Surrogate-model predictions

crystal & theory & ideal work of separation [J/m²] \\
\hline
face-centered cubic Al (111)/orthorhombic Cu2GeTe3 (010) interface & surrogate r2SCAN+rVV10 & 0.9 \\
ReO3-type UO3 (100)/rhombohedral KErS2 (10-14) interface & surrogate r2SCAN+rVV10 & 0.7 \\
tetragonal CuAl2 (101)/tetragonal Mo2N (101) interface & surrogate r2SCAN+rVV10 & 4.4 \\
corundum-type Cr2O3 (0001)/cubic SrF2 (111) interface & surrogate r2SCAN+rVV10 & 0.8 \\